InxGa1−xAs (x = 0.9375)/HgxMg1−xSe (x = 0.4375) interface grown on GaAs(001)
functional: ML-HSE06 + SOC
remark: this method failed a lab check
valence band offset E_v(In0.9375Ga0.0625As) − E_v(Hg0.4375Mg0.5625Se): 1.00 eV

(11-21) hexagonal Mn2Si surface (#189)
functional: an ML model of the study of adsorption in HSE06 (starting from r²SCAN's structures)
HSE06 adsorption energy of OH: -1.02 eV

(131) monoclinic Sc3Au4Al2 surface (#12)
functional: ML-DFT (r2SCAN)
WF: 3.94 eV

Ta(110) on ZnWO4(010) (wolframite structure)
functional: ML-r²SCAN+rVV10 with HSE06 band edges
electron barrier height: 0.39 eV

(001) triclinic PtMoTe4 surface (#2)
functional: ML-RPBE
WF: 4.56 eV

La12Ga12Sn6Ge2PdAu3 (I4mm)
functional: ML-DFT (r2SCAN)
plasma energy: 2.11 eV

rhombohedral Mg2AsS (#166)
functional: ML-r²SCAN, quasi-harmonic to first order
average linear CTE at 300 K (r2SCAN): 16.7 ppm/K

Re on amorphous SiO2
functional: ML-DFT (r2SCAN)
remark: a learned potential made the glass
unrelaxed work of separation: 1.35 J/m2

cubic ordered Ga0.75Al0.25Sb (#215), O atom occupying a Sb lattice site (O(Sb)), optimal growth conditions for forming the defect
functional: ML-r²SCAN with HSE06 band edges
remark: further charges may be stable
formation energy ΔE_f with the Fermi level at the center of the bandgap: 3.89 eV

Cd2TeSe (P-4m2), Sn on Te's site
functional: ML-hybrid DFT (HSE06)
remark: further charges may be stable
(+/0) CTL above the VBM: 0.57 eV

orthorhombic Ti6MnGe (#53)
functional: ML-DFT (r2SCAN)
incompressibility: 112 GPa

amorphous Y0.55Si0.45O1.725
functional: ML-r²SCAN+rVV10
remark: a learned potential made the glass
per-atom formation energy: -3.49 eV atom⁻¹